Surrogate-model predictions

Calculations on Fm-3m Pb(100) on I4/m Nb5Se4(110) with ML-estimated r²SCAN+rVV10 yield a work of separation W_sep of 0.85 J/m^2.

Calculations on orthorhombic magnesium tetraboride (101) deposited on hexagonal sodium arsenide (0001) with ML-estimated r²SCAN+rVV10 yield a work of separation W_sep of 1.15 J/m^2.